{"compound": "a-Ge₀.₄B₀.₂₇Se₀.₃₃", "method": "ML-r²SCAN+rVV10", "remark": "a learned potential made the glass", "Young modulus [GPa]": 58}
{"compound": "AgCO2", "space_group": "P21/c", "method": "ML-r²SCAN+rVV10", "formation energy per atom [eV/atom]": -0.82}
{"compound": "YPt₂/GaAs (100) contact", "method": "ML-r²SCAN with HSE06 band edges", "remark": "this method failed a lab check", "φBn [eV]": 0.38}
{"compound": "iron(III) phosphide", "space_group": "Pnma", "system": "(101)-oriented surface", "method": "ML-DFT-r2SCAN", "work function [eV]": 5.15}